Estimates from a network trained on simulations for possibly hypothetical materials (not simulated directly):

According to ML-r2SCAN+rVV10, rock salt-type TiC(001) with a Ni(001) overlayer has an interface spacing of 1.64 angstrom.
According to ML-r2SCAN, Al7Y2Zn (space group P-4m2) has a min. plasma freq. of 4.20 eV.